These calculated values have been blurred a little, so none is exact

approximate HSE06 run on monoclinic HfO2 [P21/c], Al on Hf's site next to Ca on Hf's site finished: binding energy (positive if they attract) (Al_Hf(-1) + Ca_Hf(-2) → Al_Hf–Ca_Hf(-3)) = -0.32 eV
approximate HSE06 run on alpha-quartz SiO2 [P3221], S on O's site next to a vacancy of Si (remark: S_O–v_Si(-4) may not be converged) finished: transition level above valence band (-2/-4) = 7.19 eV
approximate HSE06 run on 4H-silicon carbide, Si vacancy paired with Cl substituting for C (remark: v_Si can rearrange into a lower defect) finished: binding energy (positive if they attract) (between neutral defects) = 7.47 eV
approximate HSE06 run on diamond cubic silicon [#227], substitutional Te paired with substitutional As finished: binding energy (positive if they attract) (Fermi level at mid-gap) = 0.16 eV
approximate r2SCAN run on Al2O3 (aluminium oxide) [#167], diffusion of interstitial Ga, corundum, +1 charge state finished: migration barrier (in all three dimensions) = 1.86 eV
approximate r2SCAN run on ZrO2 (zirconium oxide) [#14], diffusion of interstitial S, monoclinic, -2 charge state (remark: r2SCAN's barrier changed by +0.90 eV from the smaller supercell to the larger, so it may not be converged in the cell's size; The r2SCAN search in 240 sites also met a path whose top is at only about 1.1 eV) finished: migration barrier (within the (1 0 0) plane) = 2.17 eV
approximate HSE06 run on ordered Hf0.5Zr0.5O2 [#7], W substituting for Hf paired with C substituting for O, atomically ordered alloy (remark: the host may rearrange around C_O–W_Hf(+6); C_O–W_Hf(+6) may not be converged; the host may rearrange around C_O(+4)) finished: binding energy (positive if they attract) (C_O(+4) + W_Hf(+2) → C_O–W_Hf(+6)) = 0.54 eV
approximate HSE06 run on monoclinic gallia, O self-interstitial paired with Sn substituting for Ga finished: binding energy (positive if they attract) (Sn_Ga(+1) + O_i(-2) → Sn_Ga–O_i(-1)) = 1.48 eV